Estimates, from a fitted model

Columns: ML-estimated Debye θ [K]; ML-estimated melting point T_m [K]; ML-estimated coefficient of thermal expansion [10⁻⁶/K]; ML-estimated Young modulus [GPa]
Ti(WO4)2 | 336 1591 -8.1 90
Te3Tm2 (Fddd) | 188 1825 12.0 57
MgSbRh2 | 304 1737 13.1 158
MoMn2 (Fd-3m, no. 227) | 445 1785 12.6 254
Fe5Si0.7Ge0.3B2 | 544 1685 10.6 261
RuGe4As4 | 344 1085 9.9 131
Zr4Mn2O | 307 1728 10.2 154
Ge2Ru (Fddd, no. 70) | 441 1551 10.5 221
EuNi2 | 239 1372 14.1 99
Eu3MnCo6Ge7 | 299 1379 13.4 140
Sb2PdPt | 199 1138 12.3 96
YCr6Ge2Pb4 | 279 1227 16.4 111
SmCu6.9Al5.1 | 404 1338 15.4 161
Ni0.46Ir0.54 | 389 1842 9.1 348
Ni2GeN | 371 1144 12.3 175
Mn4P3 | 465 1363 17.2 189
Lu0.92Yb0.08Cd (Pm-3m, no. 221) | 200 1370 14.7 81
PRh | 415 1508 10.1 219
V3Fe5Sb4As3 | 310 1324 12.1 141
Ca3LaNb3O12 | 473 1842 10.5 162
Zr1.6Ni2Ge1.4 | 409 1876 10.6 213
Ca2PbGe2 | 218 1150 18.5 59
HgCr2S3.8O0.2 (Fd-3m, no. 227) | 242 1465 7.5 81
LaSi2Pt | 351 1945 11.0 161